Q: What does ML-r2SCAN+rVV10 give for LaInO<sub>3</sub>(010) (orthorhombic perovskite structure) with a Co(0001) overlayer (remark: this method failed a lab check)?
A: The ideal work of separation is 2.35 J/m^2.